Estimated by a model fitted to DFT

- P42/mnm RuO2(100) on R-3c Ni3C(01-12): estimated r²SCAN+rVV10 ideal work of separation 2.55 J/m^2
- Pd5B2(201) (C2/c) deposited on CsCuO(010) (Cmcm): estimated r²SCAN+rVV10 (remark: this method failed a lab check: work of separation) ideal work of separation 0.83 J/m^2
- Pnma PtSi(011) on Pm-3m KZnF3(110): estimated r²SCAN+rVV10 (remark: this method failed a lab check: work of separation) ideal work of separation 0.91 J/m^2
- technetium(10-10) (P63/mmc) deposited on sodium(110) (Im-3m): estimated r²SCAN+rVV10 ideal work of separation 1.52 J/m^2
- Pm-3m Cu3Au(100) on P42/nmc HfO2(001): estimated r²SCAN+rVV10 (remark: this method failed a lab check: work of separation) ideal work of separation 1.19 J/m^2
- interface between sodium(110) and PdCoO2(01−11) (delafossite structure): estimated r²SCAN+rVV10 (remark: this method has passed no lab check, and failed one on pairs that react) ideal work of separation 1.86 J/m^2
- silver bromide (100) (Fm-3m) deposited on strontium hydride bromide (001) (P4/nmm): estimated r²SCAN+rVV10 ideal work of separation 0.58 J/m^2
- copper germanide (001) (Pmmn) deposited on dimolybdenum nitride (001) (I41/amd): estimated r²SCAN+rVV10 ideal work of separation 2.73 J/m^2
- ruthenium diantimonide (110) (Pnnm) deposited on lanthanum aluminate (11-20) (R-3c): estimated r²SCAN+rVV10 ideal work of separation 0.67 J/m^2
- Ti3InN(100) (Pm-3m) deposited on chromium disilicide (10-10) (P6222): estimated r²SCAN+rVV10 (remark: this method failed a lab check: work of separation) ideal work of separation 3.94 J/m^2
- I41/amd Sn(100) on R-3m SrNiF6(11-20): estimated r²SCAN+rVV10 (remark: this method failed a lab check: work of separation) ideal work of separation 1.5 J/m^2
- lanthanum oxide (110) (Ia-3) deposited on RuGa2(111) (Fddd): estimated r²SCAN+rVV10 ideal work of separation 1.32 J/m^2
- zirconium digermanide (010) (Cmcm) deposited on copper zinc germanium sulfide (001) (I-42m): estimated r²SCAN+rVV10 (remark: this method failed a lab check: work of separation) ideal work of separation 1.63 J/m^2
- TcP3(100) (Pnma) deposited on ZnO2H2(001) (P212121): estimated r²SCAN+rVV10 ideal work of separation 1.25 J/m^2
- I4/m Nb4N5(001) on P4/mbm Mo3B2(100): estimated r²SCAN+rVV10 ideal work of separation 3.07 J/m^2
- interface between potassium(110) and cobalt monosilicide (001) (FeSi structure): estimated r²SCAN+rVV10 (remark: this method has passed no lab check, and failed one on pairs that react) ideal work of separation 1.27 J/m^2
- Fd-3m HfMo2(100) on Fm-3m MgSe(100): estimated r²SCAN+rVV10 (remark: this method failed a lab check: work of separation) ideal work of separation 2.01 J/m^2
- R-3m PdCoO2(01-15) on P-3m1 PtTe2(0001): estimated r²SCAN+rVV10 ideal work of separation 1.62 J/m^2
- Cu3Al(001) (Pmmn) deposited on cobalt disilicide (111) (Fm-3m): estimated r²SCAN+rVV10 ideal work of separation 2.67 J/m^2
- Pm-3m LaPb3(111) on Pm-3m Ti3AlC(111): estimated r²SCAN+rVV10 ideal work of separation 2.33 J/m^2
- interface between CuAu(101) and zirconia(210) (polar orthorhombic hafnia structure): estimated r²SCAN+rVV10 (remark: this method failed a lab check: a work of adhesion's change between two substrates) ideal work of separation 0.84 J/m^2
- HfIr3(111) (Pm-3m) deposited on YbPd(111) (Pm-3m): estimated r²SCAN+rVV10 ideal work of separation 3.22 J/m^2
- P21/c HfO2(10-1) on Pmc21 AlInN2(010) [wurtzite (10-10)]: estimated r²SCAN+rVV10 ideal work of separation 2.14 J/m^2
- P6/mmm LaCu2(10-11) on P63/mmc MoS2(0001): estimated r²SCAN+rVV10 (remark: this method failed a lab check: work of separation) ideal work of separation 1.19 J/m^2
- LuIr2(110) (Fd-3m) deposited on tellurium trioxide (01-12) (R-3c): estimated r²SCAN+rVV10 (remark: this method failed a lab check: work of separation) ideal work of separation 4.92 J/m^2
- Ga(010) on V-ended V2AlC(0001) (211 MAX structure): estimated r²SCAN+rVV10 (remark: this method has passed no lab check, and failed one on pairs that react) ideal work of separation 3.62 J/m^2
- Fm-3m Pd(111) on P63/mmc SrCuAs(10-10): estimated r²SCAN+rVV10 (remark: this method failed a lab check: work of separation) ideal work of separation 1.91 J/m^2
- molybdenum ditelluride (001) (P21/m) deposited on MgAu(100) (Pm-3m): estimated r²SCAN+rVV10 ideal work of separation 1.06 J/m^2
- Pm-3m NbIr3(100) on P2/c Lu2WO6(001): estimated r²SCAN+rVV10 (remark: this method failed a lab check: work of separation) ideal work of separation 2.96 J/m^2
- indium monoselenide (0001) (P63/mmc) deposited on lithium hydride (100) (Fm-3m): estimated r²SCAN+rVV10 ideal work of separation 0.27 J/m^2
- interface between titanium(0001) and beryllium oxide (10−10) (wurtzite structure): estimated r²SCAN+rVV10 (remark: this method failed a lab check: a work of adhesion's change between two substrates) ideal work of separation 1.34 J/m^2
- YRh2(100) (Fd-3m) deposited on LaGa2(0001) (P6/mmm): estimated r²SCAN+rVV10 ideal work of separation 3.2 J/m^2